ML estimates for known or invented materials (not calculations).

| Crystal | Method | Remark | Density [g/cm³] |
|---|---|---|---|
| Y₀.₃₇Zr₀.₃₄La₀.₂₉O₁.₆₇ glass | ML-r²SCAN+rVV10 | a learned potential made the glass | 5.59 |
| amorphous Si80Ni20 oxynitride with 65% N | ML-r²SCAN+rVV10 | a learned potential made the glass | 3.19 |
| amorphous B37Mo36W14Ti13 | ML-r2SCAN | a learned potential made the glass | 9.43 |
| Ta₀.₆₁Ge₀.₁₈La₀.₁₂Y₀.₀₉O₂.₂ glass | ML-r²SCAN+rVV10 | a learned potential made the glass | 6.82 |
| amorphous Al58La42 oxynitride with 44% N | ML-r²SCAN+rVV10 | a learned potential made the glass | 4.82 |
| Te₀.₅₄Sn₀.₂₅W₀.₁₄Mg₀.₀₇O₂.₀₇ glass | ML-r²SCAN+rVV10 | a learned potential made the glass | 5.80 |
| amorphous B39Ta35Al17Hf9 oxide | ML-r²SCAN+rVV10 | a learned potential made the glass | 5.24 |
| SiBOxNy glass (Si:B = 81:19, O:N = 65:35) | ML-r²SCAN+rVV10 | a learned potential made the glass | 2.43 |
| P₀.₉₅Ta₀.₀₅O₂.₅ glass | ML-r²SCAN+rVV10 | a learned potential made the glass | 2.75 |
| Nb₀.₇Al₀.₁₅Zr₀.₁₅O₂.₂₇₅ glass | ML-r²SCAN+rVV10 | a learned potential made the glass | 4.35 |
| W₀.₈₅Hf₀.₀₆N₀.₀₉ glass | ML-r2SCAN | a learned potential made the glass | 16.65 |
| amorphous P12Te75Se13 | ML-r²SCAN+rVV10 | a learned potential made the glass | 5.32 |